Estimated by a model fitted to DFT

compound & symmetry & system & method & result \\
\hline
SiGe, ordered as zinc blende (the real alloy is random) & - & O_Si-Se_Si pair & surrogate HSE06 & binding energy for O_Si(0) + Se_Si(0) → O_Si–Se_Si(0) 1.1 eV \\
monoclinic HfO2 & - & interstitial F with C substituting for Hf as its nearest neighbour & estimated HSE06 & binding energy at E_F = mid-gap 1.11 eV \\
α-GaN & - & Ni interstitial with F at a site normally held by N as its nearest neighbour & surrogate HSE06 & binding energy for F_N(+2) + Ni_i(+1) → F_N–Ni_i(+3) -1.18 eV \\
α-quartz SiO2 & P3221 & substitutional S on the O site immediately neighbouring Se on the O sublattice & surrogate HSE06 & charge-neutral pair binding energy 0.14 eV \\
α-Al2O3 & - & complex of silicon on the aluminum site and tin at an aluminum site & ML-HSE06 & binding energy (positive if they attract) (Si_Al(+1) + Sn_Al(-1) → Si_Al–Sn_Al(0)) 0.69 eV \\
zircon-type HfSiO4 & - & Cu occupying one Hf site as a nearest neighbour of Be at an interstitial site & estimated HSE06 & fixed-charge binding energy for Cu_Hf(-1) + Be_i(+2) → Cu_Hf–Be_i(+1) 2.16 eV \\
4H-SiC & - & fluorine on the carbon site beside substitutional gold on the silicon sublattice & estimated HSE06 & fixed-charge binding energy (q = -2) 3.44 eV \\
Si-I & - & nearest-neighbour pair of substitutional C on the Si site and a single O atom replacing Si & ML-estimated HSE06 & binding energy for C_Si(0) + O_Si(+1) → C_Si–O_Si(+1) 0.99 eV \\
zinc-blende ZnS & F-43m & one Si atom in place of a host Zn atom and one O atom in an interstitial position side by side & ML-predicted HSE06 & binding energy (positive if they attract) (Si_Zn(+2) + O_i(0) → Si_Zn–O_i(+2)) 0.5 eV \\
rhombohedral LaAlO3 & R-3c & nearest-neighbor pair of interstitial Co and a Be_Al substitution & ML-HSE06 & complex binding energy with E_F at the conduction band's bottom 0.42 eV \\
sinoite (Si2N2O) & - & B at a Si site next to a P_O substitution & ML-estimated HSE06 & binding energy of the -1 complex 0.7 eV \\
monoclinic ZrO2 & P21/c & Sb substituting for Zr with Al substituting for Zr as its nearest neighbour & ML-predicted HSE06 & binding energy at E_F = the conduction band's bottom 0.14 eV \\
wurtzite AlN & P63mc & Te_N-N_i complex & ML-predicted HSE06 & binding energy associated with Te_N(+2) + N_i(+2) → Te_N–N_i(+4) -0.16 eV \\
β-Ga2O3 & - & first-neighbour pair formed by the Ca_Ga substitutional defect and substitutional Na on the Ga site & estimated HSE06 & complex binding energy for total charge -2 -0.05 eV \\
InGaZnO4 & P2/m & Ag on the Ga sublattice with substitutional Fe on the Ga site as its nearest neighbour, an ordered alloy & surrogate HSE06 & association energy for Ag_Ga(0) + Fe_Ga(0) → Ag_Ga–Fe_Ga(0) 0.36 eV \\
hexagonal GeO2 & - & Al at a Ge site next to Cd replacing a Ge atom & ML-predicted HSE06 & binding energy (positive if they attract) (Fermi level at mid-gap) -0.33 eV \\
zinc-blende CdTe & - & Na-on-Cd substitution with La substituting for Cd as its nearest neighbour & ML-predicted HSE06 & binding energy (positive if they attract) (Fermi level at mid-gap) 0.29 eV \\
beta-Si3N4 & P63/m & H_i interstitial beside zinc on the silicon site & surrogate HSE06 & complex binding energy for total charge -1 2.06 eV \\
zinc-blende GaAs & - & Be_Ga-Ge_Ga pair & ML-estimated HSE06 & binding energy (positive if they attract) (between neutral defects) 1.62 eV \\
wurtzite ZnO & P63mc & interstitial F beside Al on the Zn site & ML-HSE06 & charge-conserving binding energy for Al_Zn(+1) + F_i(-1) → Al_Zn–F_i(0) 0.76 eV \\
zinc-blende BAs & - & W in place of one B atom beside a Ti_B substitution & ML-predicted HSE06 & binding energy (positive if they attract) (Fermi level at mid-gap) 0.23 eV \\
bixbyite In2O3 & - & zinc on the indium site next to interstitial sodium & ML-predicted HSE06 & fixed-charge binding energy (q = +1) 0.39 eV \\
CuAu-type InGaAs2 & - & one Y atom in place of a host In atom paired with Be at a site normally held by Ga at nearest-neighbour distance, an ordered alloy & estimated HSE06 & binding energy at E_F = the valence band's top 0.02 eV \\